Estimates for ideal, clean interfaces

| Formula | Theory | Remark | Interfacial work of separation [J/m^2] |
|---|---|---|---|
| Cu(111) on BaF2(111) (fluorite structure) | ML-estimated r2SCAN+rVV10 | this method failed a lab check: a work of adhesion's change between two substrates | 0.5 |
| orthorhombic FeAs$_2$(001) with a hexagonal AlTi$_4$N$_3$(0001) overlayer | ML-estimated r2SCAN+rVV10 | this method failed a lab check: work of separation | 4.5 |
| orthorhombic Pd$_2$B(110) with an orthorhombic MoGe$_2$(001) overlayer | ML-estimated r2SCAN+rVV10 | - | 2.8 |
| cubic K$_2$S(110) with an orthorhombic MgTe$_2$O$_5$(001) overlayer | ML-estimated r2SCAN+rVV10 | - | 0.8 |
| monoclinic NbTe$_2$(20$\bar{1}$) with a tetragonal CuMnAs(100) overlayer | ML-estimated r2SCAN+rVV10 | - | 1 |
| Pm-3m MgAu(110) on P21/c SrBiO3(10-1) | ML-estimated r2SCAN+rVV10 | this method failed a lab check: work of separation | 2.2 |
| rhombohedral AgScO$_2$(0001) with a trigonal MgCl$_2$(0001) overlayer | ML-estimated r2SCAN+rVV10 | - | 0.4 |
| orthorhombic Pt$_2$Ge$_3$(100) with a tetragonal ZrAl$_3$(101) overlayer | ML-estimated r2SCAN+rVV10 | - | 3.2 |
| cubic ZrB$_{12}$(100) with a cubic Cu(100) overlayer | ML-estimated r2SCAN+rVV10 | - | 3.5 |
| CuAu(101)/monoclinic tungsten trioxide-structured WO$_3$(010) | ML-estimated r2SCAN+rVV10 | this method failed a lab check: a work of adhesion's change between two substrates | 0.5 |
| R-3 Y6WO12(10-11) on I-42m Ag2BaGeS4(110) | ML-estimated r2SCAN+rVV10 | - | 1.5 |
| Cmcm LaRh(001) on P6/mmm VB2(10-12) | ML-estimated r2SCAN+rVV10 | - | 3 |
| rhombohedral KErS$_2$(0001) with a tetragonal AgGaSe$_2$(101) overlayer | ML-estimated r2SCAN+rVV10 | - | 0.3 |
| orthorhombic CsCuO(100) with a cubic CsHgF$_3$(100) overlayer | ML-estimated r2SCAN+rVV10 | - | 1.1 |
| Rh(001)/Al-terminated 211 MAX-structured Ti$_2$AlN(0001) | ML-estimated r2SCAN+rVV10 | this method has passed no lab check, and failed one on pairs that react | 5.6 |
| cubic Pd(100) with a TaN(11$\bar{2}$0) [P$\bar{6}$2m] overlayer | ML-estimated r2SCAN+rVV10 | - | 2.5 |
| trigonal HfS$_2$(0001) with a monoclinic Pd$_5$B$_2$(100) overlayer | ML-estimated r2SCAN+rVV10 | this method failed a lab check: work of separation | 1.2 |
| Ta(110)/wurtzite-structured ZnO(10$\bar{1}$0) | ML-estimated r2SCAN+rVV10 | this method failed a lab check: a work of adhesion's change between two substrates | 2.8 |
| Fm-3m Ca(100) on F-43m AlP(110) | ML-estimated r2SCAN+rVV10 | this method failed a lab check: work of separation | 1.4 |
| Cmc21 BaMgF4(010) on I-42d CuInSe2(110) | ML-estimated r2SCAN+rVV10 | - | 0.5 |
| R3m BaTiO3(11-20) on P213 ZrOS(110) | ML-estimated r2SCAN+rVV10 | - | 1.5 |
| cubic AlSb(110) with a trigonal TiSe$_2$(0001) overlayer | ML-estimated r2SCAN+rVV10 | this method failed a lab check: work of separation | 0.3 |
| rhombohedral RbSmO$_2$(10$\bar{1}$4) with a tetragonal TlInSe$_2$(211) overlayer | ML-estimated r2SCAN+rVV10 | - | 0.7 |
| I4/mmm WSi2(001) on Fm-3m Rb2Te(111) | ML-estimated r2SCAN+rVV10 | this method failed a lab check: work of separation | 0.4 |
| cubic Rh(110) with a cubic LaSn$_3$(100) overlayer | ML-estimated r2SCAN+rVV10 | - | 3.8 |
| I4/mcm SrS2(100) on C2/m As2Te3(001) | ML-estimated r2SCAN+rVV10 | - | 0.5 |
| P6/mmm AlB2(10-12) on R-3m CuCrO2(1-102) | ML-estimated r2SCAN+rVV10 | this method failed a lab check: work of separation | 2.3 |
| tetragonal CaGeN$_2$(110) with a tetragonal Ta$_5$Si$_3$(110) overlayer | ML-estimated r2SCAN+rVV10 | this method failed a lab check: work of separation | 2.9 |
| TiAl(101)/tugarinovite-structured WO$_2$(111) | ML-estimated r2SCAN+rVV10 | this method has passed no lab check, and failed one on pairs that react | 3 |
| tetragonal AgGaSe$_2$(103) with a hexagonal LiO(0001) overlayer | ML-estimated r2SCAN+rVV10 | - | 0.6 |
| rhombohedral KLaO$_2$(10$\bar{1}$4) with a monoclinic LaTaO$_4$(100) overlayer | ML-estimated r2SCAN+rVV10 | - | 1.1 |
| monoclinic GdNbO$_4$(010) with a cubic CdF$_2$(110) overlayer | ML-estimated r2SCAN+rVV10 | - | 1 |